# Machine-learning estimates for real and hypothetical materials (not first-principles results)

[ML-DFT (r2SCAN)] Mn2Au4AlGa (R-3m): current spin polarization = 38 %
[ML-DFT (r2SCAN)] tetragonal TiRuPd2 (P4/mmm, no. 123): current spin polarization = -10 %
[ML-DFT (r2SCAN)] cubic SiNiSb (F-43m, no. 216): current spin polarization = 27 %
[ML-DFT (r2SCAN)] tetragonal Ti2CuRh (I-4m2, no. 119): current spin polarization = -3 %
[ML-DFT (r2SCAN)] tetragonal Cu2Ga3Al (P-4m2, no. 115): current spin polarization = 22 %
[ML-DFT (r2SCAN)] trigonal MoRh2O6 (P-31m, no. 162): current spin polarization = 41 %
[ML-DFT (r2SCAN)] hexagonal CaTb3V6Ga2Sn6 (P6/mmm, no. 191) (remark: 4f moments left out): current spin polarization = -2 %
[ML-DFT (r2SCAN)] triclinic Mg2Mn8Cu17S24 (P1, no. 1): current spin polarization = 99 %
[ML-DFT (r2SCAN)] orthorhombic Co2NiAu2 (Cmcm, no. 63): current spin polarization = 68 %
[ML-DFT (r2SCAN)] tetragonal CoNi6Al (P4/mmm, no. 123): current spin polarization = 55 %
[ML-DFT (r2SCAN)] hexagonal Fe5Co4Cu11Sn8 (P6_3mc, no. 186): current spin polarization = 66 %
[ML-DFT (r2SCAN)] monoclinic Ti2Ni6Pt (C2/m, no. 12): current spin polarization = 11 %